Neural-network predictions for real and hypothetical materials (not calculations):

[ML-hybrid DFT (HSE06)] KO₈Si₂U [Cmcm, orthorhombic]: birefringence = 0.075
[ML-hybrid DFT (HSE06)] CsF₇Tl₂ [Cmmm, orthorhombic]: birefringence = 0.029
[ML-hybrid DFT (HSE06)] cesium carbonate [P2₁/c, monoclinic]: birefringence = 0.070
[ML-hybrid DFT (HSE06)] F₄LiO₂Tc [P4̄2₁m, tetragonal]: birefringence = 0.015